Machine-learned estimates follow: all values approximate what the named method would give, and none is a calculation or measurement. Some random noise has been added.

In surrogate DFT-HSE06, the binding energy (positive if they attract) (between neutral defects) associated with a vacancy of Si next to Bi on Ge's site in zinc-blende SiGe (F-43m, an ordered alloy) is 2.0 eV.
When Al on Ge's site next to H on Ge's site in diamond-cubic Ge (Fd-3m) is treated with surrogate DFT-HSE06, the binding energy (positive if they attract) (between neutral defects) is about 0.89 eV.
Surrogate DFT-HSE06 predicts the pairing energy (> 0 is attractive) for neutral defects for the complex formed by an yttrium-for-silicon substitution and fluorine at an interstitial site in zinc-blende Si$_{0.5}$Ge$_{0.5}$ (modeled as an ordered alloy) to be 1.6 eV.
Within surrogate DFT-HSE06, the binding energy of the complex (positive means attraction) for neutral pair from neutral constituents for Be on Ge's site next to Hf on Si's site in zinc-blende SiGe (F-43m, an ordered alloy) comes to about 0.96 eV.
At the surrogate DFT-HSE06 level, the E_b (> 0 is attractive) for neutral pair from neutral constituents for Sb on Ge's site next to interstitial Na in zinc-blende SiGe (F-43m, an ordered alloy) is 0.6 eV.
We report the surrogate DFT-HSE06 E_bind (positive if bound) for neutral pair from neutral constituents for the Pd_Ge–W_Ge pair in zincblende GeSi (an ordered alloy) as about 0.25 eV.
Our surrogate DFT-HSE06 estimate of the E_bind (neutral defects, positive if bound) for Te(Si)–Cu(i) in elemental silicon-I is 0.2 eV.
For Fe on Si's site next to H on Si's site in diamond cubic Si (Fd-3m), the Eb (positive means attraction) for neutral defects expected from surrogate DFT-HSE06 is 1.5 eV.
Here the binding energy (positive means attraction) for neutral pair from neutral constituents for a complex of cobalt in an interstitial position and a substitutional lanthanum dopant in α-Ge is given by surrogate DFT-HSE06 as 2.09 eV.
The binding energy of the complex (isolated defects minus complex) for neutral pair from neutral constituents that surrogate DFT-HSE06 assigns to the gold–magnesium complex (Auᵢ–Mg_Ge) in Ge (germanium) is about 2.5 eV.
System: calcium on the silicon site complexed with the zinc interstitial in zinc blende SiGe (F$\bar{4}$3m, an ordered alloy); functional: surrogate DFT-HSE06; binding energy (energy cost of separating the pair) for neutral defects: 2.5 eV.
Surrogate DFT-HSE06 puts the overall binding energy for the CSeV cluster in diamond-cubic germanium (Fd3̄m, No. 227) (remark: all defects neutral) at 2.3 eV.
Surrogate DFT-HSE06 binding energy of the complex for neutral defects (positive means attraction) for substitutional Ni adjacent to a Ti interstitial defect in diamond cubic Si: about 2.16 eV.
